{"compound": "orthorhombic AlCuPd₄", "space_group": "Cmmm", "method": "ML-DFT (r2SCAN)", "longitudinal speed of sound [km s⁻¹]": 4.98}
{"compound": "monoclinic C₃MgO₉", "space_group": "Cc", "method": "ML-DFT (r2SCAN)", "longitudinal speed of sound [km s⁻¹]": 4.66}
{"compound": "monoclinic P₂RbSbTe₇", "space_group": "C2", "method": "ML-r2SCAN+rVV10", "longitudinal speed of sound [km s⁻¹]": 2.36}
{"compound": "La2Ag4C3Al", "space_group": "P-4m2", "method": "ML-DFT (r2SCAN)", "longitudinal speed of sound [km s⁻¹]": 4.53}
{"compound": "tetragonal GeNi₉Sc₂", "space_group": "P4/mmm", "method": "ML-DFT (r2SCAN)", "longitudinal speed of sound [km s⁻¹]": 5.95}
{"compound": "orthorhombic Ir₂Si₂Sr", "space_group": "Fddd", "method": "ML-DFT (r2SCAN)", "longitudinal speed of sound [km s⁻¹]": 4.77}
{"compound": "rhombohedral Cl₃O₄PSc₈", "space_group": "R3̄m", "method": "ML-DFT (r2SCAN)", "longitudinal speed of sound [km s⁻¹]": 6.64}
{"compound": "orthorhombic Au₂InRhS₄", "space_group": "I222", "method": "ML-r2SCAN+rVV10", "longitudinal speed of sound [km s⁻¹]": 3.16}
{"compound": "rhombohedral Al₂Nd₂Te", "space_group": "R3̄m", "method": "ML-DFT (r2SCAN)", "longitudinal speed of sound [km s⁻¹]": 4.67}
{"compound": "monoclinic Cu₂Ge₄La₃", "space_group": "C2/m", "method": "ML-DFT (r2SCAN)", "longitudinal speed of sound [km s⁻¹]": 4.78}
{"compound": "CdGeBi2", "space_group": "I-42d", "method": "ML-DFT (r2SCAN)", "longitudinal speed of sound [km s⁻¹]": 2.86}
{"compound": "orthorhombic CHfTi", "space_group": "Pmn2₁", "method": "ML-DFT (r2SCAN)", "longitudinal speed of sound [km s⁻¹]": 5.72}
{"compound": "rhombohedral Ga₆Hf₂NiV", "space_group": "R3̄", "method": "ML-DFT (r2SCAN)", "longitudinal speed of sound [km s⁻¹]": 4.73}
{"compound": "monoclinic C₆MoSb₂Ti₈", "space_group": "Pc", "method": "ML-DFT (r2SCAN)", "longitudinal speed of sound [km s⁻¹]": 7.09}
{"compound": "tetragonal GaInMg₂", "space_group": "P4/mmm", "method": "ML-DFT (r2SCAN)", "longitudinal speed of sound [km s⁻¹]": 4.13}
{"compound": "hexagonal CuLa", "space_group": "P6₃/mmc", "method": "ML-r2SCAN+rVV10", "longitudinal speed of sound [km s⁻¹]": 3.17}
{"compound": "cubic GdLaPt₂Rh₆", "space_group": "Pm3̄m", "method": "ML-DFT (r2SCAN)", "longitudinal speed of sound [km s⁻¹]": 4.61}
{"compound": "tetragonal CuGeW", "space_group": "P4/nmm", "method": "ML-DFT (r2SCAN)", "longitudinal speed of sound [km s⁻¹]": 4.87}
{"compound": "tetragonal Cl₄LiNd", "space_group": "I4₁/a", "method": "ML-DFT (r2SCAN)", "longitudinal speed of sound [km s⁻¹]": 4.17}
{"compound": "orthorhombic Ga₉P₄Pd₁₄Pt₄", "space_group": "Pmmn", "method": "ML-DFT (r2SCAN)", "longitudinal speed of sound [km s⁻¹]": 4.63}
{"compound": "rhombohedral F₂LuN₆Y₅Zr", "space_group": "R3m", "method": "ML-r2SCAN+rVV10", "longitudinal speed of sound [km s⁻¹]": 6.40}
{"compound": "tetragonal AlNi₂Si₃", "space_group": "I4/mmm", "method": "ML-DFT (r2SCAN)", "longitudinal speed of sound [km s⁻¹]": 7.45}
{"compound": "tetragonal Ir₁₅Sc₄Si₅", "space_group": "I4/mmm", "method": "ML-DFT (r2SCAN)", "longitudinal speed of sound [km s⁻¹]": 5.18}
{"compound": "monoclinic Ba₃Co₂Sb₄", "space_group": "C2/m", "method": "ML-r2SCAN+rVV10", "longitudinal speed of sound [km s⁻¹]": 3.38}
{"compound": "rhombohedral Ga₆₄Ni", "space_group": "R3̄m", "method": "ML-DFT (r2SCAN)", "longitudinal speed of sound [km s⁻¹]": 4.01}
{"compound": "hexagonal MnO₁₂V₄", "space_group": "P6̄2c", "method": "ML-r2SCAN+U", "longitudinal speed of sound [km s⁻¹]": 5.26}
{"compound": "monoclinic Ba₂Se₄Si", "space_group": "C2/m", "method": "ML-r2SCAN+rVV10", "longitudinal speed of sound [km s⁻¹]": 3.30}
{"compound": "tetragonal Al₂CoIn", "space_group": "P4/mmm", "method": "ML-DFT (r2SCAN)", "longitudinal speed of sound [km s⁻¹]": 5.23}
{"compound": "LaYFe8B2", "space_group": "I-42m", "method": "ML-DFT (r2SCAN)", "longitudinal speed of sound [km s⁻¹]": 5.42}
{"compound": "BaRh2Al9", "space_group": "P6/mmm", "method": "ML-DFT (r2SCAN)", "longitudinal speed of sound [km s⁻¹]": 6.27}
{"compound": "tetragonal Ir₅Nb₃", "space_group": "P4/mbm", "method": "ML-DFT (r2SCAN)", "longitudinal speed of sound [km s⁻¹]": 5.45}
{"compound": "hexagonal CsCuF₃", "space_group": "P6₃/mmc", "method": "ML-r2SCAN+U", "longitudinal speed of sound [km s⁻¹]": 3.64}